Output of a DFT surrogate for materials that may not exist

With ML-r²SCAN, we obtain for Mn3FeN3 in P63/mmc a largest principal value of ω_p of 2.04 eV. Calculations on tetragonal Ni₄LaB₄ in #137 with ML-r²SCAN yield a largest principal value of ω_p of 4.00 eV. Calculations on monoclinic CrMn₂S₆ in #12 with ML-r2SCAN+rVV10 yield a largest principal value of ω_p of 2.28 eV. Calculations on orthorhombic Fe₂Ga₉In₃TaLa₆ in #69 with ML-r²SCAN yield a largest principal value of ω_p of 2.18 eV.